Machine-learning estimates, not calculations

diamond cubic Si, complex of the Si vacancy and an extra, interstitial N atom by ML-predicted HSE06 -> binding energy (Fermi level at the valence band's top) 2.38 eV
Sc2O3 (space group Ia-3), Fe_Sc–V_Sc pair carrying total charge -3, bixbyite by ML-predicted r2SCAN -> kinetic barrier to long-range diffusion 2.38 eV
MgO (space group Fm-3m), vacancy-assisted Sn on Mg sites (with V_Mg) in charge state -2, rock-salt by ML-estimated r2SCAN -> diffusion barrier 2.38 eV
rutile GeO2, interstitial C atoms in charge state -2 by ML-HSE06 -> rate-limiting migration barrier 1.82 eV
anatase (TiO2), Fe on Ti's site next to a vacancy of Ti by surrogate HSE06 (remark: shallow levels aren't counted) -> charge transition level (+2/+1) below the conduction band minimum 2.88 eV
beta-Si3N4, defect pair of Zn substituting for Si and a vanadium interstitial by surrogate hybrid DFT (HSE06) (remark: shallow levels aren't counted) -> transition level above valence band (-1/-2) 5.11 eV
α-quartz SiO2 (space group P3221), single As atom replacing Si adjacent to interstitial Li by ML-HSE06 -> binding energy in the neutral charge state 4.89 eV
4H-SiC, Al on C's site next to Ge on Si's site by ML-estimated HSE06 -> complex binding energy with E_F at mid-gap -0.02 eV